Calculated results with some random noise added

{"compound": "monoclinic zirconium(IV) oxide", "space_group": "P2₁/c, No. 14", "system": "vacancy-Ta pair (Va_O–Ta_Zr)", "method": "approximate HSE06", "binding energy (positive if they attract) (Ta_Zr(+1) + v_O(+1) → Ta_Zr–v_O(+2)) [eV]": -0.28}
{"compound": "m-hafnium(IV) oxide", "system": "N-F pair (N_O–F_O)", "method": "approximate HSE06", "binding energy (positive if they attract) (F_O(+1) + N_O(-1) → F_O–N_O(0)) [eV]": 0.85}